Rough figures, taken from calculations and perturbed at random.

With approximate r²SCAN+rVV10 with HSE06 band edges, the Ec(SnSe) - Ec(MoSeS) for the SnSe/MoSeS vdW heterojunction is 0.92 eV.
Approximate r²SCAN+rVV10 with HSE06 band edges | the W0.75Mo0.25S2/WSTe vdW heterojunction | Ec(Mo0.25W0.75S2) - Ec(WSTe) | about -0.91 eV
Approximate r²SCAN+rVV10 with HSE06 band edges | the GaS/InSe vdW heterojunction | Ec(GaS) - Ec(InSe) | about 1.03 eV
Our approximate r²SCAN+rVV10 with HSE06 band edges estimate of the Ec(GaSe) - Ec(GaS) for the GaSe/GaS vdW heterojunction is about 0.6 eV.
Within the approximate r²SCAN+rVV10 with HSE06 band edges approximation, the Ec(Mo0.5W0.5Se2) - Ec(PtSSe) for the W0.5Mo0.5Se2/PtSSe vdW heterojunction takes the value about 0.07 eV.
Result for the HfSSe/WSe2 vdW heterojunction, approximate r²SCAN+rVV10 with HSE06 band edges level, Ec(HfSSe) - Ec(WSe2): -1.32 eV.
For the Ec(SrFI) - Ec(PtS2) of the SrFI/PtS2 vdW heterojunction, approximate r²SCAN+rVV10 with HSE06 band edges yields 2.8 eV.
For a system consisting of the LaOI/HfSe3 vdW heterojunction, the approximate r²SCAN+rVV10 with HSE06 band edges Ec(LaOI) - Ec(HfSe3) is 2.26 eV.
Estimated Ec(PtSe2) - Ec(ZnPS3) for PtSe2 on ZnPS3 (approximate r²SCAN+rVV10 with HSE06 band edges): about -1.02 eV.
For reference, the approximate r²SCAN+rVV10 with HSE06 band edges Ec(SnS) - Ec(PtTeS) for SnS on PtTeS (remark: unreliable, as it has next to no gap) is about 1.49 eV.
System: the GeBi2Te4/PtSe2 vdW heterojunction; functional: approximate r²SCAN+rVV10 with HSE06 band edges; Ec(GeBi2Te4) - Ec(PtSe2): -0.6 eV.
For the LaOCl/WSTe vdW heterojunction, the Ec(LaOCl) - Ec(WSTe) expected from approximate r²SCAN+rVV10 with HSE06 band edges is 0.51 eV.
